Estimated by a model fitted to DFT

Task: estimate the ML-HSE result for molybdenum on the hafnium site adjacent to titanium on the hafnium site in monoclinic hafnium(IV) oxide (space group P2₁/c, No. 14) (remark: shallow levels aren't counted).
Answer: (0/-) CTL above the VBM 3.72 eV

Task: estimate the ML-HSE result for Ca on C's site next to a vacancy of Si in 4H-SiC (space group P63mc) (remark: shallow levels aren't counted).
Answer: (+/0) CTL above the VBM 1.04 eV

Q: What does surrogate HSE give for potassium on the gallium site adjacent to sulfur on the nitrogen site in gallium mononitride (remark: shallow levels aren't counted)?
A: The (+/0) CTL above the VBM is 0.84 eV.